Approximate values from a learned model for real and hypothetical materials.

ML-r2SCAN+rVV10 run on Cr6Hf3Mg2S18Zn (P1), (-121) facet, from the bulk band edges finished: IP = 6.1 eV
ML-r2SCAN meta-GGA run on F6Fr2Ge (P-3m1), (10-10) facet, from the bulk band edges finished: IP = 7.6 eV
ML-r2SCAN meta-GGA run on La2O2S (lanthanum oxysulphide) (P-3m1), (01-11) facet, from the bulk band edges finished: IP = 5.4 eV
ML-r2SCAN+rVV10 run on BrNdS (P21/c), (010) facet, from the bulk band edges (remark: 4f levels left out) finished: IP = 6.8 eV
ML-HSE06 hybrid DFT run on C13H14O5 (P21), (101) facet, from the bulk band edges finished: IP = 6.5 eV
ML-HSE06 hybrid DFT run on AsBiMgO5 (P-1), (010) facet, from the bulk band edges finished: IP = 8.4 eV
ML-HSE06 hybrid DFT run on BiIn3S4 (Cc), (010) facet, from the bulk band edges finished: IP = 5.9 eV
ML-r2SCAN meta-GGA run on O5PdTe2 (Pbcn), (010) facet, from the bulk band edges finished: IP = 5.4 eV